These calculated values have been blurred a little, so none is exact

{"formula": "aluminum arsenide AlAs", "case": "Oᵢ diffusion, neutral charge state", "xc": "approximate DFT (r2SCAN)", "remark": "The program warned of excitonic_instability at the lowest form or on the highest hop, so an electronic state may not be the lowest", "energy barrier for three-dimensional migration [eV]": 1.35}
{"formula": "β-Ga₂O₃", "case": "Hᵢ diffusion, 1+ charge state", "xc": "approximate hybrid DFT (HSE06)", "[0 1 0] migration barrier [eV]": 0.32}
{"formula": "cadmium telluride CdTe", "case": "Siᵢ diffusion, 2+ charge state", "xc": "approximate hybrid DFT (HSE06)", "energy barrier for three-dimensional migration [eV]": 1.01}
{"formula": "rutile TiO₂", "case": "diffusion of the Sr_Ti-Va_Ti complex, 6- charge state", "xc": "approximate hybrid DFT (HSE06)", "remark": "The guest and the vacancy have formal charges of one sign, so they may repel, and be kept together only by the definition", "energy barrier for three-dimensional migration [eV]": 1.81}
{"formula": "ZnO", "sg": "P63mc", "case": "Ca migration by the interstitial mechanism, wurtzite, charge +2", "xc": "approximate hybrid DFT (HSE06)", "remark": "In r2SCAN a form with the displaced host atom further from the guest, or the host further rearranged, lies up to 0.3 eV below the lowest compact form", "migration barrier in the (0 0 1) plane [eV]": 0.43}
{"formula": "ordered ferroelectric HfZrO₄", "case": "Hᵢ diffusion, 1- charge state", "xc": "approximate hybrid DFT (HSE06)", "[0 0 1] migration barrier [eV]": 0.89}
{"formula": "bixbyite Sc₂O₃", "case": "Cuᵢ diffusion, 1+ charge state", "xc": "approximate hybrid DFT (HSE06)", "energy barrier for three-dimensional migration [eV]": 0.2}